Q: What does an ML model of a dielectric-dependent hybrid + SOC give for a PbTiO₃/LaAl₀.₅Sc₀.₅O₃ heterostructure, coherently strained to (001)-oriented KNbO₃ (remark: this method failed a lab check)?
A: The valence band offset E_v(PbTiO₃) − E_v(LaAl₀.₅Sc₀.₅O₃) is 1.13 eV.

Task: estimate the ML model of a dielectric-dependent hybrid + SOC result for a LaAl₀.₅Y₀.₅O₃/BaTiO₃ heterostructure, coherently strained to (001)-oriented K₀.₅Na₀.₅NbO₃ (remark: this method failed a lab check).
Answer: valence band offset E_v(LaAl₀.₅Y₀.₅O₃) − E_v(BaTiO₃) -0.34 eV

Task: estimate the ML model of a dielectric-dependent hybrid + SOC result for a β-In₀.₅Ga₁.₅O₃/β-Al₀.₂₅Ga₁.₇₅O₃ heterostructure, coherently strained to (010)-oriented β-Ga₂O₃ (remark: this method failed a lab check).
Answer: valence band offset E_v(β-In₀.₅Ga₁.₅O₃) − E_v(β-Al₀.₂₅Ga₁.₇₅O₃) 0.02 eV

Task: estimate the ML model of a dielectric-dependent hybrid + SOC result for a NaSbO₃/Ba₀.₅Pb₀.₅Zr₀.₅Ge₀.₅O₃ heterostructure, coherently strained to (001)-oriented YScO₃ (remark: this method failed a lab check).
Answer: valence band offset E_v(NaSbO₃) − E_v(Ba₀.₅Pb₀.₅Zr₀.₅Ge₀.₅O₃) -1.27 eV

Task: estimate the ML model of a dielectric-dependent hybrid + SOC result for PbZr0.5Ti0.5O3/BaSnO3 on PbZrO3(001) (remark: this method failed a lab check).
Answer: valence band offset E_v(PbZr₀.₅Ti₀.₅O₃) − E_v(BaSnO₃) 1.31 eV

Task: estimate the ML model of a dielectric-dependent hybrid + SOC result for a K₀.₅Ag₀.₅NbO₃/KTa₀.₅Nb₀.₅O₃ heterostructure, coherently strained to (001)-oriented BiScO₃ (remark: this method failed a lab check).
Answer: valence band offset E_v(K₀.₅Ag₀.₅NbO₃) − E_v(KTa₀.₅Nb₀.₅O₃) 0.31 eV

Q: What does an ML model of a dielectric-dependent hybrid + SOC give for La0.5Bi0.5AlO3/SrSnO3 on SrTiO3(001) (remark: this method failed a lab check)?
A: The valence band offset E_v(La₀.₅Bi₀.₅AlO₃) − E_v(SrSnO₃) is 0.93 eV.

Q: What does an ML model of a dielectric-dependent hybrid + SOC give for AgNbO3/SrHfO3 on KTaO3(001) (remark: this method failed a lab check)?
A: The valence band offset E_v(AgNbO₃) − E_v(SrHfO₃) is 1.20 eV.

Task: estimate the ML model of a dielectric-dependent hybrid + SOC result for KTa0.25Sb0.75O3/KTa0.75Sb0.25O3 on SrZr0.5Sn0.5O3(001) (remark: this method failed a lab check).
Answer: valence band offset E_v(KTa₀.₂₅Sb₀.₇₅O₃) − E_v(KTa₀.₇₅Sb₀.₂₅O₃) -0.04 eV

Q: What does an ML model of a dielectric-dependent hybrid + SOC give for a β-Al₁.₅Ga₀.₅O₃/β-Al₀.₂₅In₀.₂₅Ga₁.₅O₃ heterostructure, coherently strained to (−201)-oriented β-AlGaO₃ (remark: this method failed a lab check)?
A: The valence band offset E_v(β-Al₁.₅Ga₀.₅O₃) − E_v(β-Al₀.₂₅In₀.₂₅Ga₁.₅O₃) is -0.57 eV.

Q: What does an ML model of a dielectric-dependent hybrid + SOC give for a BaZrO₃/YInO₃ heterostructure, coherently strained to (001)-oriented CaZrO₃ (remark: this method failed a lab check)?
A: The valence band offset E_v(BaZrO₃) − E_v(YInO₃) is -0.53 eV.

Task: estimate the ML model of a dielectric-dependent hybrid + SOC result for a BiScO₃/La₀.₅Y₀.₅Al₀.₅Lu₀.₅O₃ heterostructure, coherently strained to (001)-oriented LaScO₃ (remark: this method failed a lab check).
Answer: valence band offset E_v(BiScO₃) − E_v(La₀.₅Y₀.₅Al₀.₅Lu₀.₅O₃) 0.58 eV

Task: estimate the ML model of a dielectric-dependent hybrid + SOC result for a LaInO₃/BaZr₀.₇₅Sn₀.₂₅O₃ heterostructure, coherently strained to (001)-oriented BaZrO₃ (remark: this method failed a lab check).
Answer: valence band offset E_v(LaInO₃) − E_v(BaZr₀.₇₅Sn₀.₂₅O₃) 0.43 eV

Q: What does an ML model of a dielectric-dependent hybrid + SOC give for KTaO3/AgTa0.25Sb0.75O3 on LaScO3(001) (remark: this method failed a lab check)?
A: The valence band offset E_v(KTaO₃) − E_v(AgTa₀.₂₅Sb₀.₇₅O₃) is -0.52 eV.

Q: What does an ML model of a dielectric-dependent hybrid + SOC give for a β-Al₁.₂₅In₀.₅Ga₀.₂₅O₃/β-AlIn₀.₅Ga₀.₅O₃ heterostructure, coherently strained to (001)-oriented β-AlGaO₃ (remark: this method failed a lab check)?
A: The valence band offset E_v(β-Al₁.₂₅In₀.₅Ga₀.₂₅O₃) − E_v(β-AlIn₀.₅Ga₀.₅O₃) is -0.14 eV.

Task: estimate the ML model of a dielectric-dependent hybrid + SOC result for a Sr₀.₅Ca₀.₅TiO₃/Y₀.₅Bi₀.₅ScO₃ heterostructure, coherently strained to (001)-oriented SrHfO₃ (remark: this method failed a lab check).
Answer: valence band offset E_v(Sr₀.₅Ca₀.₅TiO₃) − E_v(Y₀.₅Bi₀.₅ScO₃) -0.40 eV

Task: estimate the ML model of a dielectric-dependent hybrid + SOC result for a K₀.₅Na₀.₅NbO₃/CaSn₀.₅Ge₀.₅O₃ heterostructure, coherently strained to (001)-oriented NaSbO₃ (remark: this method failed a lab check).
Answer: valence band offset E_v(K₀.₅Na₀.₅NbO₃) − E_v(CaSn₀.₅Ge₀.₅O₃) 0.58 eV

Q: What does an ML model of a dielectric-dependent hybrid + SOC give for a BaZr₀.₅Sn₀.₅O₃/KTa₀.₅Nb₀.₅O₃ heterostructure, coherently strained to (001)-oriented BaZr₀.₅Sn₀.₅O₃ (remark: this method failed a lab check)?
A: The valence band offset E_v(BaZr₀.₅Sn₀.₅O₃) − E_v(KTa₀.₅Nb₀.₅O₃) is -0.61 eV.

Q: What does an ML model of a dielectric-dependent hybrid + SOC give for a NaTa₀.₅Sb₀.₅O₃/Ba₀.₅Sr₀.₅TiO₃ heterostructure, coherently strained to (001)-oriented LSAT (remark: this method failed a lab check)?
A: The valence band offset E_v(NaTa₀.₅Sb₀.₅O₃) − E_v(Ba₀.₅Sr₀.₅TiO₃) is -1.09 eV.

Q: What does an ML model of a dielectric-dependent hybrid + SOC give for a β-Al₀.₇₅Ga₁.₂₅O₃/β-Al₁.₂₅Ga₀.₇₅O₃ heterostructure, coherently strained to (−201)-oriented β-In₀.₂₅Ga₁.₇₅O₃ (remark: this method failed a lab check)?
A: The valence band offset E_v(β-Al₀.₇₅Ga₁.₂₅O₃) − E_v(β-Al₁.₂₅Ga₀.₇₅O₃) is 0.16 eV.

Task: estimate the ML model of a dielectric-dependent hybrid + SOC result for β-Al1.25In0.5Ga0.25O3/β-Al0.75In0.5Ga0.75O3 on β-AlIn0.25Ga0.75O3(001) (remark: this method failed a lab check).
Answer: valence band offset E_v(β-Al₁.₂₅In₀.₅Ga₀.₂₅O₃) − E_v(β-Al₀.₇₅In₀.₅Ga₀.₇₅O₃) -0.23 eV

Task: estimate the ML model of a dielectric-dependent hybrid + SOC result for a β-Al₀.₇₅In₀.₅Ga₀.₇₅O₃/β-AlIn₀.₅Ga₀.₅O₃ heterostructure, coherently strained to (−201)-oriented β-AlGaO₃ (remark: this method failed a lab check).
Answer: valence band offset E_v(β-Al₀.₇₅In₀.₅Ga₀.₇₅O₃) − E_v(β-AlIn₀.₅Ga₀.₅O₃) 0.07 eV

Task: estimate the ML model of a dielectric-dependent hybrid + SOC result for β-Al1.5In0.5O3/β-AlGaO3 on β-Al0.25Ga1.75O3(−201) (remark: this method failed a lab check).
Answer: valence band offset E_v(β-Al₁.₅In₀.₅O₃) − E_v(β-AlGaO₃) 0.16 eV

Task: estimate the ML model of a dielectric-dependent hybrid + SOC result for a KTaO₃/LaAl₀.₅Y₀.₅O₃ heterostructure, coherently strained to (001)-oriented PbTiO₃ (remark: this method failed a lab check).
Answer: valence band offset E_v(KTaO₃) − E_v(LaAl₀.₅Y₀.₅O₃) -0.07 eV

Task: estimate the ML model of a dielectric-dependent hybrid + SOC result for a KTa₀.₅Sb₀.₅O₃/K₀.₅Ag₀.₅Nb₀.₇₅Sb₀.₂₅O₃ heterostructure, coherently strained to (001)-oriented BaTiO₃ (remark: this method failed a lab check).
Answer: valence band offset E_v(KTa₀.₅Sb₀.₅O₃) − E_v(K₀.₅Ag₀.₅Nb₀.₇₅Sb₀.₂₅O₃) -0.59 eV

Task: estimate the ML model of a dielectric-dependent hybrid + SOC result for a BaTi₀.₅Ge₀.₅O₃/KTaO₃ heterostructure, coherently strained to (001)-oriented BaTiO₃ (remark: this method failed a lab check).
Answer: valence band offset E_v(BaTi₀.₅Ge₀.₅O₃) − E_v(KTaO₃) 0.28 eV

Task: estimate the ML model of a dielectric-dependent hybrid + SOC result for a β-Al₁.₂₅Ga₀.₇₅O₃/β-Al₁.₅In₀.₅O₃ heterostructure, coherently strained to (−201)-oriented β-Ga₂O₃ (remark: this method failed a lab check).
Answer: valence band offset E_v(β-Al₁.₂₅Ga₀.₇₅O₃) − E_v(β-Al₁.₅In₀.₅O₃) -0.23 eV

Task: estimate the ML model of a dielectric-dependent hybrid + SOC result for a β-Al₀.₂₅Ga₁.₇₅O₃/β-Al₀.₅In₀.₅GaO₃ heterostructure, coherently strained to (−201)-oriented β-Al₀.₂₅Ga₁.₇₅O₃ (remark: this method failed a lab check).
Answer: valence band offset E_v(β-Al₀.₂₅Ga₁.₇₅O₃) − E_v(β-Al₀.₅In₀.₅GaO₃) -0.44 eV

Q: What does an ML model of a dielectric-dependent hybrid + SOC give for a Ba₀.₅Pb₀.₅HfO₃/BaHf₀.₂₅Ge₀.₇₅O₃ heterostructure, coherently strained to (001)-oriented PbZr₀.₂₅Sn₀.₇₅O₃ (remark: this method failed a lab check)?
A: The valence band offset E_v(Ba₀.₅Pb₀.₅HfO₃) − E_v(BaHf₀.₂₅Ge₀.₇₅O₃) is 0.48 eV.

Q: What does an ML model of a dielectric-dependent hybrid + SOC give for a NaTaO₃/KTa₀.₅Sb₀.₅O₃ heterostructure, coherently strained to (001)-oriented Ba₀.₅Pb₀.₅Zr₀.₅Ge₀.₅O₃ (remark: this method failed a lab check)?
A: The valence band offset E_v(NaTaO₃) − E_v(KTa₀.₅Sb₀.₅O₃) is 0.32 eV.

Q: What does an ML model of a dielectric-dependent hybrid + SOC give for a KTaO₃/LaInO₃ heterostructure, coherently strained to (001)-oriented SrTiO₃ (remark: this method failed a lab check)?
A: The valence band offset E_v(KTaO₃) − E_v(LaInO₃) is -0.41 eV.

Q: What does an ML model of a dielectric-dependent hybrid + SOC give for a β-In₀.₂₅Ga₁.₇₅O₃/β-AlGaO₃ heterostructure, coherently strained to (−201)-oriented β-Al₀.₅In₀.₂₅Ga₁.₂₅O₃ (remark: this method failed a lab check)?
A: The valence band offset E_v(β-In₀.₂₅Ga₁.₇₅O₃) − E_v(β-AlGaO₃) is 0.27 eV.